Estimated by a model fitted to DFT

[estimated r2SCAN+rVV10] hexagonal CdS (101̄0)/cubic Ge (100) interface: ideal work of separation (W_sep) = 0.99 J/m²
[estimated r2SCAN+rVV10] orthorhombic AlInN₂ (010) [wurtzite (10-10)]/orthorhombic CaTiO₃ (010) interface: ideal work of separation (W_sep) = 1.52 J/m²
[estimated r2SCAN+rVV10] orthorhombic CoB (110)/orthorhombic NiB (010) interface: ideal work of separation (W_sep) = 3.97 J/m²
[estimated r2SCAN+rVV10] orthorhombic Ti₉Se₂ (010)/monoclinic HfO₂ (111̄) interface (remark: this method failed a lab check: work of separation): ideal work of separation (W_sep) = 2.03 J/m²
[estimated r2SCAN+rVV10] tetragonal V₃B₂ (100)/hexagonal AgAlO₂ (101̄0) interface (remark: this method failed a lab check: work of separation): ideal work of separation (W_sep) = 2.38 J/m²
[estimated r2SCAN+rVV10] Zn (0001) on α-cristobalite-type SiO₂ (111) (remark: this method failed a lab check: a work of adhesion's change between two substrates): separation work = 0.35 J/m²
[estimated r2SCAN+rVV10] cubic Xe (111)/hexagonal K₃P (101̄0) interface: ideal work of separation (W_sep) = 0.16 J/m²
[estimated r2SCAN+rVV10] Pm-3n V3Sn(100) on Pm-3m LuMg(100): ideal work of separation (W_sep) = 3.06 J/m²